Source of all values: a machine-learned model estimating the named method's output, not calculations or measurements. Some random noise has been added.

The ML-r2SCAN prediction for the segregation energy (minimum dopant energy over interface sites minus its energy within the semiconductor) of one O atom in an interstitial position placed at the Cr-on-Ge(111) interface (remark: an idealized interface) is -0.99 eV.
The segregation energy (best interface site versus semiconductor bulk, negative values favour pile-up) for Ru at an interstitial site at the interface of Si(001) with an overlayer of amorphous Ga2O3 (remark: an idealized interface; a learned potential made the glass), according to ML-r2SCAN, is -0.1 eV.
Q: What is the ML-r2SCAN segregation energy (final minus initial energy as the dopant leaves the semiconductor interior for the best interface site) for the LaGe/Si(110) heterointerface hosting Zn occupying one Si site (remark: an idealized interface)? A: -1.8 eV.
In the case of In occupying one Si site at the interface that Si(001) forms with Ca (fcc) (remark: an idealized interface), the segregation energy per atom (most stable interface position minus a position inside the semiconductor) from ML-r2SCAN is -1.6 eV.
We report the ML-r2SCAN interface segregation energy (referenced to the dopant inside the semiconductor, negative if the best interface site attracts it) for Mo at an interstitial site at the interface that SiGe(001) forms with Y2In (relaxed from COD 1539401) (remark: an idealized interface) as -2.17 eV.
Applied to Mg on a host lattice site located at the Si(110)/In (body-centred tetragonal) boundary (remark: an idealized interface), ML-r2SCAN gives the segregation energy (energy change on moving the dopant from inside the semiconductor to its most stable interface site) as about -1.9 eV.
The ML-r2SCAN prediction for the minimum segregation energy (interface minus semiconductor interior, at the most favourable site) of the Be-on-Si substitution placed at the Hf2Si-on-SiGe(001) interface (remark: an idealized interface) is -1.0 eV.
For reference, the ML-r2SCAN interface segregation energy for the O interstitial at the boundary between Ge(001) and a film of Eu (bcc) (remark: an idealized interface) is -2.95 eV.
According to ML-r2SCAN, the dopant segregation energy (best interface site relative to the semiconductor interior, negative if the interface is preferred) for the N interstitial at the buried interface of Cr3Ga-covered Si(110) (remark: an idealized interface) equals -2.1 eV.
Checked the ML-r2SCAN segregation energy (energy change on moving the dopant from inside the semiconductor to its most stable interface site) for the In_Ge substitutional defect at the interface of Ge(110) with an overlayer of W2B (remark: an idealized interface) and got -0.7 eV.
At the ML-r2SCAN level, the interfacial dopant segregation energy for As occupying one Si site in the interfacial region of PtIn2/Si(001) (remark: an idealized interface) is -0.9 eV.
Modelling the V3Pt/Si(111) heterointerface hosting Ga substituting for Si (remark: an idealized interface) with ML-r2SCAN, one finds that the interfacial segregation energy is -1.1 eV.
The table lists the ML-r2SCAN interfacial segregation energy (energy at the preferred interface site, taking the semiconductor interior as zero) for the Ag interstitial at the alpha-FeSi2/Si(001) interface (remark: an idealized interface) as about -1.97 eV.
The dopant segregation energy (best interface site relative to the semiconductor interior, negative if the interface is preferred) obtained with ML-r2SCAN for one Ni atom in an interstitial position at the boundary between Si(111) and a film of Er5Si3 (remark: an idealized interface) is -1.6 eV.
The table lists the ML-r2SCAN segregation energy (best interface site versus semiconductor bulk, negative values favour pile-up) for the Hf interstitial at the interface of WGe2 on Si(111) (remark: an idealized interface) as -1.9 eV.
